Output of a DFT surrogate:

Task: estimate the ML-r2SCAN+rVV10 result for amorphous Si0.71B0.29O0.538N0.878 (remark: a learned potential made the glass).
Answer: Young modulus 161 GPa